Approximate values from a learned model for real and hypothetical materials:

AgBiSe2 (R-3m, no. 166), N dopant on a Se site, under the most favorable growth conditions for the defect by ML-r²SCAN with HSE06 band edges (remark: further charges may be stable) => formation energy with the Fermi level at midgap 3.2 eV
CoGe6SbRh11 (P21/c, no. 14) by ML-r2SCAN meta-GGA => plasma energy 2.2 eV
BaCaIr3O8 (I-42m, no. 121) by ML-r2SCAN meta-GGA (remark: without LO-TO splitting) => highest-frequency Γ mode without LO–TO splitting 663 cm^-1
Sn (101)/single-layer phosphorene contact by ML-r²SCAN+rVV10 with HSE06 band edges (remark: this method failed a lab check) => Schottky barrier to the conduction band 0.5 eV
Se impurity in Rh at T = 750 K by ML-r2SCAN meta-GGA => free energy of solute segregation to grain boundaries -1.1 eV
(1 0 0)-oriented Al2Si2O7 surface (P21/c, no. 14), from the bulk band edges by ML-HSE06 hybrid DFT => valence band maximum below the vacuum level 10.1 eV
MgBeZnTe2S (I-42d, no. 122), temperature: 300 by ML-r²SCAN+rVV10 => r2SCAN-BTE orientationally averaged lattice thermal conductivity at room temperature in the isotopically pure limit 11 W m-1 K-1
AgAs4Ru8Pt7 (C2, no. 5) by ML-optB86b-vdW => heat of formation -0.1 eV per atom